Neural-network predictions for real and hypothetical materials (not simulated directly):

ML-DFT (r2SCAN) run on Co₅Pt₂Sn (space group I4/mmm) finished: plasma frequency = 5.08 eV